formula & space group & case & theory & remark & result \\
\hline
(3 3 1) MnTa7C8 surface & Fm-3m & - & ML-r2SCAN & - & specific surface energy 2.49 J m-2 \\
SrGaO(BO3) & Pbam & - & ML-r2SCAN & - & hole effective mass 6.0 m₀ \\
Ti2Zr5 & C2/m & - & ML-r2SCAN & - & K_0 94 GPa \\
MgS0.75Te0.25/GaAs0.0625Sb0.9375, coherently strained to (001)-oriented InP & - & - & ML-HSE06 + spin-orbit coupling & this method failed a lab check & barrier height for holes going from MgS0.75Te0.25 to GaAs0.0625Sb0.9375 -2.08 eV \\
AlPt on amorphous Al2O3 & - & - & ML-r2SCAN & a learned potential made the glass & work of adhesion W_ad for rigid separation 1.76 J m-2 \\
PbSr3Se2S2 & P4/mmm & - & ML-HSE06 & - & estimated VBM–CBM gap 1.59 eV \\
In0.375Al0.625P/Al0.5Ga0.5As, coherently strained to (110)-oriented GaAs0.33P0.67 & - & - & ML-HSE06 + spin-orbit coupling & this method failed a lab check & barrier height for holes going from In0.375Al0.625P to Al0.5Ga0.5As -0.60 eV \\
Sn15NiSe16 & P4/mmm & - & ML-HSE06 & - & estimated VBM–CBM gap 0.00 eV \\
Ac4H12S14O2 & P21/c & - & ML-r2SCAN+rVV10 & - & conduction-band effective mass 1.98 m₀ \\
C2/c LaNbO4(22-1) on Pm-3m LaZn(110) & - & - & ML-r2SCAN+rVV10 & this method failed a lab check & work of separation 1.68 J m-2 \\
Al24H28O11S2 & C2 & - & ML-HSE06 & - & estimated VBM–CBM gap 3.13 eV \\
ScTaO4 & Pnc2 & Mn on Ta's site & ML-HSE06 & further charges may be stable & (+/0) donor level above the valence band 0.45 eV \\
CsK2Na3Sr3Br12 & Cmcm & - & ML-r2SCAN+rVV10 & - & hole effective mass 4.7 m₀ \\
MnLuH5 & Cmcm & - & ML-r2SCAN & - & hole effective mass 3.07 m₀ \\
CrMo & Pmma & - & ML-r2SCAN, from the Fermi surface & - & average plasma frequency 4.94 eV \\
Na3HfRuO6 & R-3c & - & ML-r2SCAN & - & estimated VBM–CBM gap 1.45 eV \\
LaLi3As2 & Pmn21 & - & ML-r2SCAN & - & ε_∞ (r2SCAN) 10.0 \\
Ba2Sr3La6Ti2Te3O29 & P21/c & - & ML-r2SCAN & - & estimated VBM–CBM gap 3.39 eV \\
NbS2/ML ZrSe2 contact & - & - & ML-r2SCAN+rVV10 & - & work of adhesion W_adh for rigid separation 0.27 J m-2 \\
WBa$_3$O$_5$Br$_2$ & Cmcm, orthorhombic & tungsten–bromine anti-site defect pair, charge: 0 & ML-r2SCAN & - & ΔE for site exchange of a nearby atom pair 7.70 eV \\
W & Im-3m & dilute-limit Al incorporation & ML-r2SCAN & - & enthalpy of solution from the pure element 0.02 eV \\
In2GaP3 & I-4m2 & - & an ML model of a calculation of effective masses (r2SCAN on HSE06's structure, without spin-orbit coupling) & - & mean hole effective mass m_h* 0.49 m₀ \\
AuIn2 (111)/ML PtS2 contact & - & - & ML-r2SCAN+rVV10 & - & work of adhesion W_adh for rigid separation 0.61 J m-2 \\
non-crystalline Ba0.34As0.33Te0.28S0.05 & - & - & ML-r2SCAN+rVV10 & a learned potential made the glass & elastic modulus (E) 26.8 GPa \\
non-crystalline Sc0.11Se0.43S0.46 & - & - & ML-r2SCAN+rVV10 & a learned potential made the glass & formation energy per atom -0.22 eV per atom \\
ZnSi on an amorphous Al2O3 substrate, with 4.5 O/nm² at the interface & - & - & ML-r2SCAN & a learned potential made the glass & work of adhesion W_ad for rigid separation 2.48 J m-2 \\
Zn (0001)/ML HfSe2 contact & - & - & ML-r2SCAN+rVV10 with HSE06 band edges & this method failed a lab check & n-type Schottky barrier 0.22 eV \\
CuFe2AlBaSi2 & Fm-3m & - & ML-r2SCAN & - & average linear thermal expansion coefficient at 300 K 13.2 10⁻⁶/K \\
Ba0.5Ca0.5ZrO3/La0.5Bi0.5ScO3 on K0.5Ag0.5NbO3(001) & - & - & an ML model of a dielectric-dependent hybrid + spin-orbit coupling & this method failed a lab check & barrier height for holes going from Ba0.5Ca0.5ZrO3 to La0.5Bi0.5ScO3 -1.39 eV \\
Cr6AgTe8 & R-3 & - & ML-r2SCAN & - & enthalpy of formation -0.32 eV per atom \\
PtGe2 on 6H-SiC(0001) & - & - & ML-r2SCAN with HSE06 band edges & this method failed a lab check & n-type Schottky barrier 1.41 eV \\
(1 1 -1) Sn2Li2Se3 surface & C2/c & - & ML-r2SCAN & - & specific surface energy 0.22 J m-2 \\